crystal & symmetry & system & method & remark & result \\
\hline
hexagonal Zr5Si3(10-10)/rhombohedral Al2O3(0001) & - & - & ML-r²SCAN+rVV10 with HSE06 band edges & this method failed a lab check & electron barrier height 3.3 eV \\
lanthanum metal & P6_3/mmc, no. 194 & dilute solid solution of chromium & ML-r²SCAN & - & solution energy relative to the elemental solute 1.0 eV \\
germanium disulphide & P4_2/nmc, no. 137 & Al(Ge) center & ML-HSE & further charges may be stable & acceptor ionization energy (0/−) 0.6 eV \\
CsNa2Cl3 & Pbcn & - & ML-r²SCAN & - & r2SCAN electronic dielectric constant 2.4 \\
SiO2 covered by crystalline HfMoN2 & - & - & ML-r²SCAN & a learned potential made the glass & unrelaxed interfacial separation energy per unit area 1.4 J/m^2 \\
crystalline WNb on amorphous Al2O3 & - & - & ML-r²SCAN & a learned potential made the glass & unrelaxed interfacial separation energy per unit area 2.9 J/m^2 \\
Ge7N8 & Cm, no. 8 & (010) face & ML-r²SCAN & - & ionization energy 5.3 eV \\
amorphous (Nb2O5)0.299(ZrO2)0.494(HfO2)0.208 & - & - & ML-r²SCAN+rVV10 & a learned potential made the glass & tensile modulus 106 GPa \\
NaSO4·H2O & C2/c, no. 15 & - & ML-r²SCAN & - & valence-band hole effective mass 17 m_0 \\
Mn3Ge & Pm-3m & (221) surface & ML-r²SCAN & - & surface energy per unit area 1.5 J/m^2 \\
RbErS2 & R-3m & - & ML-r²SCAN+rVV10 & without LO-TO splitting & highest Γ-point phonon frequency 282 cm-1 \\
Pm-3m CoGa(110) on Fm-3m NaI(110) & - & - & ML-r²SCAN+rVV10 & this method failed a lab check & interface separation energy 0.5 J/m^2 \\
TiMgCu2O4 & Pmn2_1, no. 31 & - & ML-r²SCAN & - & shear modulus μ 25 GPa \\
AgVO2(SeO3) & Pbcm & - & ML-r²SCAN, without spin-orbit coupling, over all directions & - & average electron effective mass 3 m_0 \\
In3GdO6 & P-3m1, no. 164 & - & ML-r²SCAN & without LO-TO splitting & highest Γ-point phonon frequency 622 cm-1 \\
amorphous La2Si2O7 on 3C-SiC & - & - & ML-r²SCAN with hybrid band edges & a learned potential made the glass; this method failed a lab check & electron injection barrier 3.4 eV \\
scandium(II) hydride & Fm-3m, no. 225 & (110) face & ML-r²SCAN & - & work function Φ 2.3 eV \\
lithium metagermanate & Cmc2_1, no. 36 & - & ML-r²SCAN & - & isotopically pure average lattice thermal conductivity at 300 K (r2SCAN, BTE) 13 W/(m K) \\
MgCa2SrTe4 & R-3m, no. 166 & - & ML-r²SCAN & - & bulk modulus B 40 GPa \\
tetragonal SrZnF4(001) with a tetragonal BaHfN2(001) overlayer & - & - & ML-r²SCAN+rVV10 & this method failed a lab check & interface separation energy 0.8 J/m^2 \\
amorphous Mo82Ge18 oxynitride with 43% N & - & - & ML-r²SCAN & a learned potential made the glass & static dielectric constant 19 \\
Sn4La5 & P4/mcc, no. 124 & - & ML-r²SCAN & without LO-TO splitting & highest Γ-point phonon frequency 149 cm-1 \\
monolayer HfS2 on Ti2CCl2 & - & - & ML-r²SCAN+rVV10 & - & unrelaxed separation energy per unit area 0.2 J/m^2 \\
Fm-3m NaH(100) on P6322 BaAl2O4(0001) & - & - & ML-r²SCAN+rVV10 & this method failed a lab check & interface separation energy 1.2 J/m^2 \\